These calculated values have been blurred a little, so none is exact.

The entry for interfacial F_i in Si0.5Ge0.5/Si(110) (1.19 x 10^14 cm^-2) (remark: the alloy is an ordered stand-in) records the approximate HSE06 energy change on moving the impurity from bulk silicon to the interface as -0.08 eV.
The binding energy of the complex for neutral defects (energy released on pairing) for the H–H complex (H_i–H_i) in ordered Hf0.5Zr0.5O2 (Pc, #7, ordered alloy), according to approximate HSE06, is about 2.63 eV.
Evaluating the p-type Schottky barrier for tetragonal Mn2Au(001)/rhombohedral FeBO3(10-14) (remark: this method failed a lab check: a barrier's change between two metals on one substrate) with approximate r2SCAN+rVV10 with HSE06 band edges gives about 2.72 eV.
Method: approximate HSE06 (VASP, unrelaxed); property: bulk-to-site segregation energy; structure: the Ga_Si defect coordinated to 3 Ge and 1 Si at site 1 in plane 3 of Si0.5Ge0.5/a-Ti0.50(Si,Ge)0.50 junction sample 4; value: -0.79 eV.
Modelling diffusion of Ta-site Mo via Ta vacancies in bcc Ta with approximate r2SCAN, one finds that the energy of vacancy formation is about 3.3 eV.
